| Formula | Symmetry | Theory | Minimum unscreened plasma frequency [eV] |
|---|---|---|---|
| NbSe (niobium monoselenide) | P6̄m2, No. 187 | ML-DFT-r2SCAN | 5.12 |
| Zr₂Cu₄Pd₇Au₆ | P1, No. 1 | ML-DFT-r2SCAN | 3.09 |
| Ba2Mg3ZnIn5Ru4 | R3 | ML-DFT-r2SCAN | 2.15 |
| Nb10GaRh4Au | Pmma | ML-DFT-r2SCAN | 2.25 |
| Hf₂Nb₄Co₈Ag | P3m1, No. 156 | ML-DFT-r2SCAN | 1.52 |
| La3NiPt | Pnma | ML-DFT-r2SCAN | 1.76 |
| O₂Pd₄Zn₃ | C2/m, No. 12 | ML-DFT-r2SCAN | 2.32 |
| Au₂ZnGa | R3̄m, No. 166 | ML-DFT-r2SCAN | 7.71 |